# Estimates from a network trained on simulations for possibly hypothetical materials

ML-r²SCAN+rVV10 with HSE06 band edges gives Co_Sc in monoclinic ScSbSe3 (P2_1/m, No. 11) (remark: further charges may be stable) a (0/−1) acceptor level above the valence band of 0.18 eV.